Properties predicted by machine learning for real and hypothetical materials (not first-principles results).

ML-r2SCAN+rVV10 with HSE06 band edges run on Al2Se3 [C2/m], F substitutional on Se (FSe) (remark: further charges may be stable) finished: (+/0) charge transition level above the VBM = 1.8 eV
ML-DFT-r2SCAN run on (110) Hf5Sb4S surface [I4/mcm] finished: E_surf = 0.8 J/m²